Estimates, from a fitted model

Each compound, then its ML-estimated room-temperature thermal conductivity [W/(m K)]
Li2 O5 P1 Sm1: 2.16
Ge1 Hf1 Hg3 O7: 1.69
Y2Zn3Ge3Sb8: 1.62
S3 Sn1 Sr1: 1.02
Cr0.85Se0.374Te1.826Zr5.95: 4.96
H1 O5 Se1 V1: 1.93
Pb0.5SeSn0.5: 0.95
Co2MnSn0.3Sb0.7: 33.3
Co2 O3: 17.2
Ag4 Ca1 Sb2: 7.8
CsPrO2: 1.68
LiBiSe2 (Fm-3m): 0.83
FeAs3: 6.1
Nb3 S4: 3.27
GeWO5: 4.16
SrSiSb2: 2.84
GaAs0.9Bi0.1: 8.5
Co3 O6 Tl2: 5.1
CuMnS2O7 (P-1): 2.28
Ge1 Li1 O4 Y1: 4.89
triclinic O4 Se1 W1 (P1): 2.44
MnSbS3: 1.47
Bi1 Ca1 F1 S3 Sr1: 1.00
SiAg2Te3 (Cc): 0.396
Al0.48B0.52N: 46.9
Cu2 Se4 Sn1 Sr1: 0.86
Cl2 Ni5 O4: 9.3
S6 Ti2 Zr1: 4.32
MgZnSi2As4: 7.9
TePSe5: 0.86
BaGa2SnS6: 0.91
LaCu1.0625Ag0.1875As2: 7.7